crystal	space group	case	theory	surface energy γ [J/m²]
Te2P7C7SN	P21	(001) surface	ML-r²SCAN+rVV10	0.28
(001) ordered Sn0.9375Ge0.0625H4 surface	#1	-	ML-r2SCAN meta-GGA	0.03